Estimated by a model fitted to DFT

{"formula": "HfO2", "sg": "Pca21", "case": "Y_Hf-Co_i complex", "xc": "ML-HSE06", "neutral-state association energy [eV]": 4.17}
{"formula": "4H-SiC", "case": "C_Si-Ni_i complex", "xc": "surrogate HSE06", "binding energy (positive if they attract) (C_Si(0) + Ni_i(-1) → C_Si–Ni_i(-1)) [eV]": 1.27}
{"formula": "α-Al2O3", "case": "nearest-neighbor pair of a F atom occupying an O site and Cd on the Al site", "xc": "surrogate HSE06", "binding energy (positive if they attract) (Cd_Al(0) + F_O(+1) → Cd_Al–F_O(+1)) [eV]": 0.41}